Machine-learning estimates, not calculations

estimated r²SCAN+rVV10 gives Na2S5 (110) [Pnma] on a LaLuO3 (001) [Pnma] substrate a separation work of 0.79 J/m^2.

estimated r²SCAN+rVV10 gives MoSi2 (101) [I4/mmm] on a Zr2Ni (211) [I4/mcm] substrate a separation work of 4.1 J/m^2.